Machine-learning estimates, not calculations

crystal & method & remark & result \\
\hline
Nb2AlC(10-10) (P63/mmc) grown on SnO2(110) (P42/mnm) & ML-predicted r²SCAN+rVV10 & this method failed a lab check: work of separation & work of separation (WoS) 2.07 J/m2 \\
Pnnm Ti2Se(100) on F-43m Li2AgSb(110) & ML-predicted r²SCAN+rVV10 & this method failed a lab check: work of separation & work of separation (WoS) 1.65 J/m2 \\
LiO(10-12) (P63/mmc) grown on GaN(110) (F-43m) & ML-predicted r²SCAN+rVV10 & - & work of separation (WoS) 2.08 J/m2 \\
TiC(100) (Fm-3m) grown on TmTl(110) (Pm-3m) & ML-predicted r²SCAN+rVV10 & - & work of separation (WoS) 2.23 J/m2 \\
Fm-3m LaSb(100) on Fd-3m YIr2(111) & ML-predicted r²SCAN+rVV10 & - & work of separation (WoS) 2.19 J/m2 \\
WB2(0001) (P63/mmc) grown on BaCu4S3(010) (Cmcm) & ML-predicted r²SCAN+rVV10 & this method failed a lab check: work of separation & work of separation (WoS) 0.69 J/m2 \\
Gd2BiO2(103) (I4/mmm) grown on GeSe(100) (Pnma) & ML-predicted r²SCAN+rVV10 & this method failed a lab check: work of separation & work of separation (WoS) 0.7 J/m2 \\
LuRh2(110) (Fd-3m) grown on Ni2Si(100) (Pnma) & ML-predicted r²SCAN+rVV10 & - & work of separation (WoS) 4.24 J/m2 \\
Bi2O2Se(101) (I4/mmm) grown on BaCu2O2(112) (I41/amd) & ML-predicted r²SCAN+rVV10 & - & work of separation (WoS) 0.81 J/m2 \\
LuPd(100) (Pm-3m) grown on TaSe3(001) (P21/m) & ML-predicted r²SCAN+rVV10 & - & work of separation (WoS) 2.87 J/m2 \\
La(001) coating on VC(110) & ML-predicted r²SCAN+rVV10 & this method has passed no lab check, and failed one on pairs that react & interfacial cleavage energy 3.63 J/m2 \\
BaMoO3(100) (Pm-3m) grown on YN(100) (Fm-3m) & ML-predicted r²SCAN+rVV10 & this method failed a lab check: work of separation & work of separation (WoS) 1.83 J/m2 \\
P4/nmm TmOI(001) on R-3m MgCN2(11-20) & ML-predicted r²SCAN+rVV10 & - & work of separation (WoS) 0.25 J/m2 \\
Cr3Si(100) (Pm-3n) grown on BiAlO3(11-20) (R3c) & ML-predicted r²SCAN+rVV10 & this method failed a lab check: work of separation & work of separation (WoS) 2.22 J/m2 \\
Zr5Te4(110) (I4/m) grown on Rb2ZnCl4(010) (Pnma) & ML-predicted r²SCAN+rVV10 & this method failed a lab check: work of separation & work of separation (WoS) 0.45 J/m2 \\
C2/m CoGe(110) on Fm-3m PaN(100) & ML-predicted r²SCAN+rVV10 & - & work of separation (WoS) 3.1 J/m2 \\